Predictions of a model fitted to DFT for materials that may not exist (not calculations).

When CdS(000-1) contacted by PdCu is calculated with ML-r2SCAN with HSE06 band edges (remark: this method failed a lab check), the electron injection barrier is 0.44 eV.

We ran ML-r2SCAN with HSE06 band edges on Si(111) contacted by LaPb3, with As segregation (remark: this method failed a lab check) and found that its electron injection barrier is 0.31 eV.

We ran ML-r2SCAN with HSE06 band edges on 6H-SiC(0001) contacted by Ti3Pd5 (remark: this method failed a lab check) and found that its electron injection barrier is 1.18 eV.

We ran ML-r2SCAN with HSE06 band edges on Pd2Ga on GaN(0001) (remark: this method failed a lab check) and found that its electron injection barrier is 1.10 eV.

We ran ML-r2SCAN with HSE06 band edges on SiGe(110) contacted by Mo3Os (remark: this method failed a lab check) and found that its electron injection barrier is 0.66 eV.

When CdZnTe2(110) contacted by Ti3Cu4 is calculated with ML-r2SCAN with HSE06 band edges (remark: this method failed a lab check), the electron injection barrier is 0.32 eV.

We ran ML-r2SCAN with HSE06 band edges on W on Ge(001) (remark: this method failed a lab check) and found that its electron injection barrier is 0.60 eV.

We ran ML-r2SCAN with HSE06 band edges on 3C-SiC(110) contacted by Ti2Ga (remark: this method failed a lab check) and found that its electron injection barrier is 0.29 eV.

When GaN(0001) contacted by Ni3Si is calculated with ML-r2SCAN with HSE06 band edges (remark: this method failed a lab check), the electron injection barrier is 1.43 eV.

When Si(110) contacted by ZrCr2 is calculated with ML-r2SCAN with HSE06 band edges (remark: this method failed a lab check), the electron injection barrier is 0.37 eV.

When AlGaN2(0001) contacted by VP is calculated with ML-r2SCAN with HSE06 band edges (remark: this method failed a lab check), the electron injection barrier is 1.94 eV.

When AlGaN2(0001) contacted by CoGa is calculated with ML-r2SCAN with HSE06 band edges (remark: this method failed a lab check), the electron injection barrier is 1.72 eV.

When 4H-SiC(0001) contacted by NiBi2 is calculated with ML-r2SCAN with HSE06 band edges (remark: this method failed a lab check), the electron injection barrier is 1.35 eV.

We ran ML-r2SCAN with HSE06 band edges on GaP(110) contacted by VRh (remark: this method failed a lab check) and found that its electron injection barrier is 1.20 eV.

We ran ML-r2SCAN with HSE06 band edges on H-terminated diamond(111) contacted by IrSn2 (remark: this method failed a lab check) and found that its electron injection barrier is 4.82 eV.

When AlN(000-1) contacted by Hf2Cu is calculated with ML-r2SCAN with HSE06 band edges (remark: this method failed a lab check), the electron injection barrier is 1.15 eV.